All values below are estimates from a machine-learned model of what the named method would give, not calculations or measurements. Some random noise has been added.

The value we adopt for the ML-estimated HSE association energy (neutral defects, isolated defects minus complex) of the F-Na pair (Fᵢ–Na_Y) in cubic yttrium sesquioxide (Ia3̄, no. 206) is about -0.32 eV.
The ML-estimated HSE number for the binding energy (neutral pair from neutral constituents, positive means attraction) of a nearest-neighbor B_Ge–Y_Ge pair in rutile germanium(IV) oxide is about 0.7 eV.
The complex binding energy (neutral pair from neutral constituents, positive means attraction) for the vacancy-copper pair (V_In–Cu_Ga) in CuAu-type In0.5Ga0.5As (ordered alloy), according to ML-estimated HSE, is about 0.5 eV.
The value we adopt for the ML-estimated HSE pairing energy for neutral pair from neutral constituents (positive means attraction) of an interstitial copper atom neighboring an interstitial molybdenum atom (Cu<sub>i</sub>–Mo<sub>i</sub>) in α-SnO (P4/nmm, No. 129) is 0.49 eV.
Our ML-estimated HSE estimate of the pair binding energy for neutral pair from neutral constituents (positive means attraction) for As on O's site next to Br on O's site in wurtzite BeO (P63mc) is 4.9 eV.
